Values estimated by a neural network for possibly hypothetical materials (not calculations).

Formula & Space group & System & Functional & Migration energy barrier [eV] \\
\hline
AgMgGaTe3 & Cc & Ag migration by the vacancy mechanism, charge: 1, path: the easiest & ML-r²SCAN on a learned potential's paths & 0.7 \\
rhombohedral In$_{6}$IrO$_{12}$ & R$\bar{3}$ & indium diffusion via vacancies, ion charge: 3, path: the easiest & ML-r²SCAN on a learned potential's paths & 1.9 \\